Ba6SbO12 (P1) / ML-r²SCAN+U / bulk modulus B_0 66 GPa
BaCa2Ir6Ru3O18 (R-3m, #166) / ML-r2SCAN / bulk modulus B_0 178 GPa
Y21Fe13Bi14Rh17 (I-4m2, #119) / ML-r2SCAN / bulk modulus B_0 99 GPa
Ba3Fe3Ge2TaO14 (P321, #150) / ML-r²SCAN+U / bulk modulus B_0 90 GPa
Zr2RuIn (P4/mmm, #123) / ML-r2SCAN / bulk modulus B_0 126 GPa
Lu2Mg4V4O13 (P-1, #2) / ML-r²SCAN+U / bulk modulus B_0 172 GPa
Pb2FeTaO6 (P-1, #2) / ML-r²SCAN+U / bulk modulus B_0 134 GPa
Ta5SrBi2 (P4/mmm, #123) / ML-r2SCAN / bulk modulus B_0 67 GPa